Machine-learning estimates, not calculations

{"compound": "I4/mmm In(101) on I4/mcm Mo5Ge3(110)", "method": "surrogate r²SCAN+rVV10", "ideal work of separation [J m⁻²]": 2.23}
{"compound": "Cu(100) [Fm3̄m] on InGaSb₂(100) [P4̄m2] [zincblende (110)]", "method": "surrogate r²SCAN+rVV10", "remark": "this method failed a lab check: work of separation", "ideal work of separation [J m⁻²]": 1.73}
{"compound": "Cu(110) [Fm3̄m] on PrMg₂(110) [Fd3̄m]", "method": "surrogate r²SCAN+rVV10", "ideal work of separation [J m⁻²]": 2.73}
{"compound": "Cmcm HfGe2(010) on I-42m Cu2ZnGeSe4(001)", "method": "surrogate r²SCAN+rVV10", "remark": "this method failed a lab check: work of separation", "ideal work of separation [J m⁻²]": 1.24}